{"compound": "amorphous Y77Si23 oxynitride with 36% N", "method": "ML-hybrid DFT (HSE06)", "remark": "a learned potential made the glass", "estimated gap with tail states [eV]": 3.68}
{"compound": "glassy As40Te5S55", "method": "ML-r²SCAN+D3", "remark": "a learned potential made the glass", "estimated gap without tail states [eV]": 1.89}
{"compound": "amorphous Sb35Ga7Ge8Te42Se8", "method": "ML-hybrid DFT (HSE06)", "remark": "a learned potential made the glass", "estimated gap without tail states [eV]": 1.32}
{"compound": "glassy Ge12Sb23Te29Se25S11", "method": "ML-hybrid DFT (HSE06)", "remark": "a learned potential made the glass", "estimated gap without tail states [eV]": 1.73}
{"compound": "glassy Si0.84La0.16O1.235N0.457", "method": "ML-DFT (r2SCAN)", "remark": "a learned potential made the glass", "estimated gap with tail states [eV]": 3.44}
{"compound": "glassy 88.9SiO2·11.1Al2O3", "method": "ML-DFT (r2SCAN)", "remark": "a learned potential made the glass", "estimated gap with tail states [eV]": 4.99}
{"compound": "glassy 63.1MgO·29.9SiO2·7Al2O3", "method": "ML-hybrid DFT (HSE06)", "remark": "a learned potential made the glass", "estimated gap with tail states [eV]": 5.08}
{"compound": "glassy Si0.68Al0.32O1.293N0.365", "method": "ML-hybrid DFT (HSE06)", "remark": "a learned potential made the glass", "estimated gap with tail states [eV]": 4.84}